Calculated results with some random noise added

| Crystal | Case | Theory | Binding energy (positive if they attract) (between neutral defects) [eV] |
|---|---|---|---|
| baddeleyite-type hafnium oxide | nearest-neighbor Si_Hf–Y_Hf pair | approximate hybrid DFT (HSE06) | 1.07 |